These calculated values have been blurred a little, so none is exact

{"formula": "zinc-blende GaAs", "sg": "F-43m", "case": "Si_As substitution paired with a Si_As substitution", "xc": "approximate HSE06", "binding energy of the pair in charge state 0 [eV]": 0.07}
{"formula": "θ-Al2O3", "case": "V_Al defect as a nearest neighbour of a single N atom replacing O", "xc": "approximate HSE06", "remark": "N_O–v_Al(-4) may not be converged; N_O–v_Al can rearrange into a lower defect; v_Al(-3) may not be converged", "binding energy for N_O(-1) + v_Al(-3) → N_O–v_Al(-4) [eV]": -1.01}
{"formula": "Si-I", "case": "Zn on Si's site next to interstitial O", "xc": "approximate HSE06", "binding energy for Zn_Si(-2) + O_i(0) → Zn_Si–O_i(-2) [eV]": -0.42}
{"formula": "m-HfO2", "case": "single Sc atom replacing Hf directly beside Al at a site normally held by Hf", "xc": "approximate HSE06", "Fermi-level-dependent binding energy at mid-gap [eV]": -0.07}